Machine-learning estimates, not calculations

| formula | space group | system | method | remark | result |
|---|---|---|---|---|---|
| BeO | P63mc | phosphorus migration by the interstitial mechanism, wurtzite, charge +3 | surrogate HSE06 | - | migration barrier 2.44 eV |
| orthorhombic Si2N2O | - | nearest-neighbour configuration of a single Ge atom replacing Si and a single Mg atom replacing Si | surrogate HSE06 | - | neutral complex dissociation energy 0.33 eV |
| GaSb | F-43m | interstitially diffusing Br with charge -1, zinc-blende | surrogate r2SCAN | - | kinetic barrier to long-range diffusion 1.03 eV |
| ceria (CeO2) | Fm-3m | nearest-neighbor pair of a vacant oxygen site and boron in place of one cerium atom | estimated HSE06 | - | binding energy (positive if they attract) (B_Ce(-1) + v_O(+2) → B_Ce–v_O(+1)) 1.08 eV |
| monoclinic Ga2O3 | - | Ti occupying one Ga site directly beside the Fe_Ga substitutional defect | ML-HSE06 | - | binding energy (positive if they attract) (Fe_Ga(0) + Ti_Ga(+1) → Fe_Ga–Ti_Ga(+1)) 0.05 eV |
| Al2O3 | - | -5 state of Na_Al + V_Al complex, θ-phase | surrogate HSE06 | - | migration barrier 2.67 eV |
| silicon | - | Ta atom at an interstitial site with charge +3 | surrogate r2SCAN | - | energy barrier for diffusion (excluding formation) 1.75 eV |
| hexagonal La2O3 | P-3m1 | interstitial C atom as a nearest neighbour of the Cl interstitial | ML-estimated HSE06 | - | reaction energy gain for C_i(+4) + Cl_i(-1) → C_i–Cl_i(+3) 1.4 eV |
| LaAlO3 | R-3c | migration of interstitial tantalum, rhombohedral, charge +5 | ML-HSE06 | - | migration enthalpy 3.12 eV |
| bixbyite Y2O3 | - | substitutional indium on the yttrium sublattice paired with a H_i interstitial | ML-predicted HSE06 | - | binding energy of the pair in charge state +1 0.2 eV |
| monoclinic ZrO2 | P21/c | Hf on Zr's site next to Li on Zr's site | ML-estimated HSE06 | - | binding energy of the -3 complex 0.05 eV |
| ferroelectric orthorhombic HfO2 | - | H_i interstitial beside Nb substituting for Hf | ML-estimated HSE06 | shallow levels aren't counted | transition level above valence band (+2/+1) 3.65 eV |